Surrogate-model predictions

Q: What does ML-estimated r2SCAN+rVV10 give for Au(001) on top of MoC(10−11) (remark: this method has passed no lab check, and failed one on pairs that react)?
A: The interfacial cleavage energy is 2.87 J m⁻².